Neural-network predictions (not simulated directly).

Q: What does ML-r²SCAN+rVV10 give for PtF4 (100) (Fdd2)/Ta3N5 (001) (Cmcm), fit 2 (remark: this method failed a lab check)?
A: The work of separation W_sep is 2.10 J m-2.

Task: estimate the ML-r²SCAN+rVV10 result for SiO2 (001) (P4_12_12)/BiVO4 (110) (C2/c) (remark: this method failed a lab check).
Answer: work of separation W_sep 1.78 J m-2

Q: What does ML-r²SCAN+rVV10 give for BaTe (100) (Fm-3m)/Cs2TeCl6 (111) (Fm-3m) (remark: this method failed a lab check)?
A: The work of separation W_sep is 0.27 J m-2.

Q: What does ML-r²SCAN+rVV10 give for ZnSnAs2 (110) (I-42d)/GaP (100) (F-43m) (remark: this method failed a lab check)?
A: The work of separation W_sep is 1.48 J m-2.

Q: What does ML-r²SCAN+rVV10 give for Mg (10-11) (P6_3/mmc)/CaPbO3 (001) (Pnma), fit 2 (remark: this method failed a lab check)?
A: The work of separation W_sep is 4.90 J m-2.

Task: estimate the ML-r²SCAN+rVV10 result for Pnma NiSi(111) on Pm-3m PdCu3(111) (remark: this method failed a lab check).
Answer: work of separation W_sep 3.40 J m-2

Task: estimate the ML-r²SCAN+rVV10 result for R-3m Sb2Te3(0001) on F-43m BN(110) (remark: this method failed a lab check).
Answer: work of separation W_sep 0.29 J m-2

Task: estimate the ML-r²SCAN+rVV10 result for NaCl (100) (Fm-3m)/As2O5 (100) (P2_12_12_1) (remark: this method failed a lab check).
Answer: work of separation W_sep 0.42 J m-2

Q: What does ML-r²SCAN+rVV10 give for HfTe3 (001) (P2_1/m)/HgPo (100) (Fm-3m) (remark: this method failed a lab check)?
A: The work of separation W_sep is 0.40 J m-2.

Task: estimate the ML-r²SCAN+rVV10 result for Li3N (10-10) (P6/mmm)/Pb2ZrTiO6 (110) (I4mm) [perovskite (100)] (remark: this method failed a lab check).
Answer: work of separation W_sep 2.27 J m-2

Task: estimate the ML-r²SCAN+rVV10 result for BP (110) (F-43m)/Ag2O3 (010) (Fdd2) (remark: this method failed a lab check).
Answer: work of separation W_sep 5.34 J m-2

Task: estimate the ML-r²SCAN+rVV10 result for MgAl2O4 (110) (Fd-3m)/ZrO2 (100) (P4_2/nmc) (remark: this method failed a lab check).
Answer: work of separation W_sep 2.18 J m-2

Q: What does ML-r²SCAN+rVV10 give for GaAs (110) (F-43m)/Si (100) (Fd-3m) (remark: this method failed a lab check)?
A: The work of separation W_sep is 1.56 J m-2.

Task: estimate the ML-r²SCAN+rVV10 result for Fm-3m Mg2Ge(111) on Fm-3m Co2FeGa(100) (remark: this method failed a lab check).
Answer: work of separation W_sep 2.48 J m-2

Q: What does ML-r²SCAN+rVV10 give for Pm-3m SrMnO3(110) on Pnma SrCO3(100) (remark: this method failed a lab check)?
A: The work of separation W_sep is 1.36 J m-2.

Q: What does ML-r²SCAN+rVV10 give for ZnF2 (110) (P4_2/mnm)/AgBr (100) (Fm-3m) (remark: this method failed a lab check)?
A: The work of separation W_sep is 0.43 J m-2.